Estimates from a network trained on simulations for materials that may not exist.

## Mg4TeSe3 [Pmn21]
ML-DFT (r2SCAN) results
G: 16 GPa

## Ga₃Rh₂MnCr₃ [P-62m, no. 189]
ML-DFT (r2SCAN) results
G: 62 GPa

## Ni₃Sn₂Sb₂Te₃Au₆ [P1, no. 1]
ML-r2SCAN+rVV10 results
G: 25 GPa

## Ga₂Al₃₉WSi₁₂As₄ [Cmm2, no. 35]
ML-DFT (r2SCAN) results
G: 51 GPa